# Neural-network predictions for real and hypothetical materials (not first-principles results)

C2H12F6N2Si (Pnnm) by ML-r2SCAN meta-GGA -> birefringence 0.009
Ba2CrZrO6 (I4/m) by ML-HSE06 hybrid DFT -> birefringence 0.057
Mg3Cd4SiAg2Te7S3 (P21) by ML-r2SCAN meta-GGA -> birefringence 0.053
Sr9Mg2NiSn3O18 (C2/c) by ML-PBEsol+U -> birefringence 0.054
Ga6Mo2O17F5 (Cc) by ML-HSE06 hybrid DFT -> birefringence 0.178
indium fluoride (Fd-3m) by ML-r2SCAN meta-GGA -> birefringence 0.000
langasite-type STGS by ML-HSE06 hybrid DFT -> birefringence 0.046
Lu2MgGeO6 (P21/c) by ML-HSE06, of the electrons alone, at long wavelengths -> birefringence 0.035
Ba3ScB3O9 (P4mm) by ML-r²SCANh, of the electrons alone, at long wavelengths -> birefringence 0.025
Y12PbO20 (I23) by ML-r2SCAN meta-GGA -> birefringence 0.001
Ba3Ga4O9 (P3m1) by ML-r2SCAN meta-GGA -> birefringence 0.015
LaPN2 (C2/c) by ML-HSE06 hybrid DFT -> birefringence 0.362